## monoclinic Cr3NbNa2Se4S4 [P2_1]
ML-r2SCAN results
effective hole mass: 2.1 mₑ

## Tl3Sr2US6 [C2/m]
ML-r²SCAN+rVV10, averaged at 300 K results
mean hole effective mass mh*: 2.1 mₑ

## monoclinic CuInZrGe5SeS7 [C2]
ML-r²SCAN+rVV10 results
effective hole mass: 1.0 mₑ

## orthorhombic Ti3Al2BaO10 [Ibam]
ML-r2SCAN results
effective hole mass: 3 mₑ

## monoclinic silver gallium telluride (AgGaTe2) [P2_1/c]
ML-r²SCAN+rVV10 results
effective hole mass: 0.5 mₑ

## monoclinic HgTlCsS2 [P2/c]
ML-r²SCAN+rVV10 results
effective hole mass: 1.2 mₑ

## orthorhombic TiSc2SrS6 [Pnma]
ML-r2SCAN results
effective hole mass: 0.7 mₑ

## tetragonal Tl2KAsSe4 [P-42_1c]
ML-r²SCAN+rVV10 results
effective hole mass: 0.8 mₑ

## tetragonal K3B7AsP2 [P4_2/nmc]
ML-HSE06 with spin-orbit coupling where it matters, averaged at 300 K, over all directions results
direction-averaged hole mass from HSE06: 0.7 mₑ

## Li6Be3Cl4F8 [P-6m2]
ML-r2SCAN results
effective hole mass: 4 mₑ

## monoclinic indium(III) bromide (InBr3) [C2/m]
ML-r²SCAN+rVV10 results
effective hole mass: 2.0 mₑ

## orthorhombic Pd2B5O9Cl [Pnn2]
ML-r2SCAN results
effective hole mass: 5 mₑ